Machine-learning estimates, not calculations

With ML-predicted r²SCAN+rVV10, we obtain for K2PdCl6(111)/PbTi3O7(001) a work per unit area to separate the interface into two free surfaces of 0.4 J m-2.